Rough figures, taken from calculations and perturbed at random.

For the Ga_Sn–Na_Sn center in α-tin monoxide (#129), the binding energy (positive if they attract) (between neutral defects) at the approximate DFT-HSE06 level of theory is 0.41 eV.
The approximate DFT-HSE06 prediction for the metastable transition level below conduction band (0/-1) of the Hf_Al–O_i center in alpha-aluminum oxide is 4.77 eV.
As for the Hf_Al–Sc_Al center in w-aluminum nitride, the binding energy (positive if they attract) (between neutral defects) with approximate DFT-HSE06 comes out at about 0.65 eV.
Next is a Σ3 (112) twin boundary in copper with sulfur replacing the host atom at one spacious site per 2 boundary unit cells, where approximate r²SCAN (Ansatz, on a learned potential's structure, mesh ang: 24) puts the segregation energy per defect at about -0.4 eV.
With approximate DFT-HSE06, the binding energy (positive if they attract) (Fermi level at the valence band's top) for the Ga_Al–Hf_Al center in wurtzite aluminum nitride (#186) is 0.18 eV.
Approximate PBE0 puts the transition level above valence band (+1/0) for the N_O–Li_i center in alpha-quartz silica at 2.7 eV.
In approximate DFT-HSE06, the migration barrier (within the (0 0 1) plane) associated with S migration by the vacancy mechanism in GaN (P63mc, wurtzite, on N's site, paired with a vacancy of N, charge +2) (remark: The guest and the vacancy have formal charges of one sign, so they may repel, and be kept together only by the definition) is 4.65 eV.
The predicted electron barrier from the first layer into the second for In0.0625Al0.9375As0.0625P0.9375/Al0.6875Ga0.3125As0.375P0.625 on GaP(001), using approximate HSE06 with spin–orbit coupling, is 0.0 eV.
Next is the chlorine interstitial at the interface between AlN and the GaN(0001) substrate (2.85×10¹⁴ per cm²), where approximate DFT-HSE06 puts the energy relative to the main interface site (as an interstitial, in the interior of GaN) at about 0.18 eV.
The approximate DFT-HSE06 shift of the band offsets (GaAs less Ge) for GaAs on Ge(001) with Pb incorporated on Ge sites at the interface (1.55×10¹⁴ per cm²) is about 0.05 eV.
Q: What is the approximate DFT-r2SCAN binding energy (positive if they attract) (W_Hf(0) + v_O(0) → W_Hf–v_O(0)) for the W_Hf–V_O center in monoclinic hafnia? A: about 0.84 eV.
The table lists the approximate DFT-r2SCAN energy relative to the main interface site (in place of Si, in the interior of Si) for Se in place of Ge or Si at the interface of Si on Si0.75Ge0.25(001) (1.66×10¹⁴ per cm²) (remark: the alloy is an ordered stand-in) as about 0.04 eV.
Using approximate DFT-HSE06, we find that the binding energy (positive if they attract) (between neutral defects) for the Si_La–V_O center in A-lanthana is about 0.20 eV.
The binding energy (positive if they attract) (S_N(+1) + v_N(0) → S_N–v_N(+1)) for the S_N–V_N center in wurtzite aluminum nitride, according to approximate DFT-HSE06, is about 0.62 eV.
The free energy of segregation to grain boundaries for the Ir(Ga) alloy at 400 K, according to approximate DFT-r2SCAN, is about -0.62 eV.
Method: approximate r²SCAN+rVV10; property: work of separation; structure: PbS (100) [Fm-3m]/BaTiO3 (11-20) [R3m]; value: 0.3 J/m².
In the case of F on O's site next to F on O's site in alpha-Al2O3 (R-3c), the metastable transition level below conduction band (-1/-2) from approximate DFT-HSE06 is 0.5 eV.
For the Mo Σ9(221) GB with interstitial O at site 1, approximate DFT-r2SCAN gives the segregation energy per defect as about -2.62 eV.
